crystal & space group & system & functional & remark & result \\
\hline
InCa$_{3}$N & Pm$\bar{3}$m, No. 221 & (111) facet & ML-r2SCAN+rVV10 & - & specific surface energy 1.00 J/m² \\
Ga4CO3 & Cmmm & - & ML-r2SCAN+rVV10 & - & heat of formation -1.22 eV per atom \\
CrTa$_{7}$ & Im$\bar{3}$m, No. 229 & - & ML-r2SCAN+rVV10 & - & G-modulus 60 GPa \\
crystalline W$_{3}$ScN$_{4}$/a-Al$_{2}$O$_{3}$ interface, interfacial oxygen 2 nm⁻² & - & - & ML-r²SCAN & a learned potential made the glass; this method failed a lab check & EWF 4.14 eV \\
non-crystalline La$_{0.49}$Si$_{0.42}$Sc$_{0.09}$O$_{1.44}$N$_{0.18}$ & - & - & ML-r²SCAN & a learned potential made the glass & formation energy per atom -3.21 eV per atom \\
ordered Na$_{0.75}$Li$_{0.25}$BiSe$_{2}$ & R$\bar{3}$m, No. 166 & neutral Se vacancy defect (VSe), Se-rich conditions & ML-r2SCAN+rVV10 & - & formation energy 2.26 eV \\
hexagonal Cd(0001)/orthorhombic BaCl$_{2}$(001) & - & - & ML-r2SCAN+rVV10 with HSE06 band edges & this method failed a lab check & Schottky barrier height for electrons 2.60 eV \\
hexagonal NiSb(10$\bar{1}$0)/cubic ZnTe(100) & - & - & ML-r2SCAN+rVV10 with HSE06 band edges & this method failed a lab check & Schottky barrier height for electrons 1.50 eV \\
MoInBe$_{2}$SiN$_{5}$ & Cc, No. 9 & - & ML-HSEsol & - & heat of formation -0.74 eV per atom \\
Al$_{0.4375}$Ga$_{0.5625}$As/AlAs$_{0.875}$Sb$_{0.125}$ grown on Zn$_{0.625}$Cd$_{0.375}$Se(001) & - & - & ML-HSE06 with spin–orbit coupling & this method failed a lab check & valence band discontinuity ΔE$_{v}$ (positive if higher in Al$_{0.4375}$Ga$_{0.5625}$As) 0.16 eV \\
Ag6Se16S15 & R-3m & (10-14) surface & ML-r²SCAN & - & WF 5.31 eV \\
MnTiGe$_{2}$F$_{10}$ & C2/m, No. 12 & - & ML-r2SCAN+U+rVV10 & - & estimated E$_{g}$ 2.58 eV \\
ScN(001)–Al(001) interface & - & - & ML-r2SCAN+rVV10 with HSE06 band edges & - & Schottky barrier height for electrons -0.41 eV \\
amorphous Tm2O3 on Si & - & - & ML-r2SCAN with hybrid band edges & a learned potential made the glass; this method failed a lab check; 4f levels left out & conduction-band offset ΔE$_{c}$ (Tm$_{2}$O$_{3}$ relative to Si) 1.60 eV \\
Ge in Cu at 450 K & - & - & ML-r²SCAN & - & grain boundary segregation free energy -0.40 eV \\
non-crystalline GeO$_{2}$–SnO$_{2}$–Al$_{2}$O$_{3}$ (45.2 mol% GeO$_{2}$, 41.8 mol% SnO$_{2}$, 13 mol% Al$_{2}$O$_{3}$) & - & - & ML-r2SCAN+rVV10 & a learned potential made the glass & formation energy per atom -1.99 eV per atom \\
B2CaFe2O7 & P-421m & O vacancy & ML-r2SCAN with HSE06 band edges & further charges may be stable & donor level (0/+) above E$_{v}$ 2.79 eV \\
ordered Be$_{4}$Cd$_{1.5}$Hg$_{1.5}$Te$_{7}$ & P1, No. 1 & - & ML-HSE06 & - & ε$_{inf}$ 7.73 \\
non-crystalline Ta$_{2}$O$_{5}$–Al$_{2}$O$_{3}$–B$_{2}$O$_{3}$ (50 mol% Ta$_{2}$O$_{5}$, 36 mol% Al$_{2}$O$_{3}$, 14 mol% B$_{2}$O$_{3}$) & - & - & ML-r2SCAN+rVV10 & a learned potential made the glass & Young's modulus (Y) 94 GPa \\
BaSiTeO$_{6}$ & P$\bar{3}$1c, No. 163 & migration of the Te vacancy, ion charge: 3, path: the easiest & ML-HSE06 on a learned potential's paths & - & migration barrier 2.29 eV \\
RhZn$_{3}$AgS$_{5}$ & Cm, No. 8 & (010) facet & ML-r²SCAN & - & ionization energy 5.65 eV \\
Bi$_{2}$Sc$_{2}$Ca$_{2}$S & I4/mmm, No. 139 & (110) facet & ML-r2SCAN+rVV10 & - & specific surface energy 0.79 J/m² \\
C$_{14}$H$_{19}$NO & Pc, No. 7 & - & ML-r²SCAN & without LO-TO splitting & ω$_{max}$(Γ) 3190 cm⁻¹ \\
Rh$_{3}$Zn$_{4}$Hf$_{2}$Dy$_{3}$ & P4/m, No. 83 & - & ML-r²SCAN & - & ρ(300 K) 59 micro-ohm cm \\
TiCa$_{3}$O$_{5}$ & I4/mcm, No. 140 & (100) facet & ML-r²SCAN & - & ionization energy 3.41 eV \\
AlY$_{5}$Te$_{4}$ & Immm, No. 71 & (010) facet & ML-r²SCAN & - & specific surface energy 0.53 J/m² \\
Na2SrGeSb2(VO4)6 & C2/c & - & ML-GGA-PBEsol & - & B$_{0}$ 50.9 GPa \\
InDyI$_{3}$Br & Pc, No. 7 & - & ML-r2SCAN+rVV10 & - & electron band mass 1.19 m_e \\
FeB$_{4}$ deposited on BP(001) & - & - & ML-r2SCAN with HSE06 band edges & this method failed a lab check & Schottky barrier height for electrons 1.12 eV \\
AmYPN & C222, No. 21 & - & ML-r²SCAN & - & B$_{0}$ 94 GPa \\
amorphous Hf34Te28Ta20La18 oxide & - & - & ML-r2SCAN+rVV10 & a learned potential made the glass & Young's modulus (Y) 81 GPa \\
non-crystalline Si$_{18}$As$_{35}$Sb$_{12}$Se$_{35}$ (at.%) & - & - & ML-r2SCAN with HSE06's shift & a learned potential made the glass; this method failed a lab check & estimated Tauc optical gap 1.23 eV \\